Example 2.3. Mg2Si0.49Sn0.125Ge0.375Bi0.01 has an ML-estimated P-wave velocity of 6.9 km·s⁻¹.